According to ML-r2SCAN, BaSbF6(100) surface (#12) has an ionization energy of 6.01 eV. At the ML-r2SCAN level, NASICON-type AgZr2(PO4)3(01-12) surface shows an ionization energy of 7.07 eV. At the ML-r2SCAN+rVV10 level, PbPuTe2I(001) surface (#11) shows an ionization energy of 5.18 eV. According to ML-r2SCAN, BiOS(2-11) surface (#2) has an ionization energy of 5.05 eV. According to ML-r2SCAN+rVV10, CsYTe2(0001) surface (#166) has an ionization energy of 1.63 eV. At the ML-r2SCAN level, Al3FeO6(20-21) surface (#187) shows an ionization energy of 6.06 eV. At the ML-r2SCAN+rVV10 level, the (100) surface of NaLu5H13C5O9 (P21/c) shows an ionization energy of 4.87 eV. According to ML-r2SCAN+rVV10, the (001) surface of Rb2LaPuSe4 (P2/m) has an ionization energy of 1.76 eV. According to ML-r2SCAN+U, NiGeTaO6(110) surface (#102) has an ionization energy of 7.37 eV. According to ML-r2SCAN, LiBiO2(110) surface (#15) has an ionization energy of 4.65 eV. At the ML-r2SCAN level, ZnTeO4(102) surface (#30) shows an ionization energy of 7.45 eV. At the ML-r2SCAN level, K2Ba3Nb2Re2O13(001) surface (#12) shows an ionization energy of 1.37 eV. At the ML-r2SCAN level, Y2B4O9(10-1) surface (#2) shows an ionization energy of 6.80 eV. At the ML-r2SCAN+rVV10 level, Cd4SeS3(100) surface (#31) shows an ionization energy of 6.23 eV. At the ML-r2SCAN level, CdInSbTe(210) surface (#31) shows an ionization energy of 5.10 eV. At the ML-r2SCAN+rVV10 level, KAgHfTe3(30-1) surface (#11) shows an ionization energy of 3.55 eV. At the ML-r2SCAN+rVV10 level, YGa3S6(0001) surface (#166) shows an ionization energy of 6.50 eV. According to ML-r2SCAN, CaCdHf2O6(001) surface (#11) has an ionization energy of 6.21 eV. At the ML-r2SCAN level, Sr2CdP2(010) surface (#36) shows an ionization energy of 3.15 eV. At the ML-r2SCAN+rVV10 level, SiH4(10-1) surface (#15) shows an ionization energy of 7.92 eV. At the ML-r2SCAN level, the (100) surface of CaIn2F8 (C2/m) shows an ionization energy of 9.65 eV. According to ML-r2SCAN, CdGa4Sb4Se(11-20) surface (#160) has an ionization energy of 4.91 eV. At the ML-r2SCAN level, the (010) surface of HfSn7O16 (Immm) shows an ionization energy of 7.71 eV. At the ML-r2SCAN level, the (100) surface of BeThO3 (Pm-3m) shows an ionization energy of 5.27 eV.